Estimates, from a fitted model

# ML-estimated thermal conductivity κ [W/(m K)]
AgCs3Te2: 0.60
NdCa2PO6: 2.1
CrAsPd3 (No. 148): 5.2
NdHSe2: 1.8
BeS5: 3.9
Cu3NbO3.52Se0.48: 1.2
BaCa5O6 (No. 12): 5.0
MnMo6PS11Yb: 3.2
K3VSe4: 0.9
Ru2LaKO6: 4.3
SeF6: 1.5
Pt3La3Sb4: 1.7
BiAgK2Cl6: 0.42
Fm-3m KSbTe2: 0.79
Nb2TeRh2O11: 4.5
Mg2Ge0.25Si0.75: 4.0
Mn2P0.8Sb0.2: 5.1
Cu3Hf2Er3Te6S: 1.0
GaTi2KEu2O8: 2.0
KIrF4: 2.1
Pd0.93Te1.4Se0.6: 16
LiCs19Mn3Se13: 0.57
ZnCl: 2.8
Gd2.9Pb0.1Fe5O12: 4.1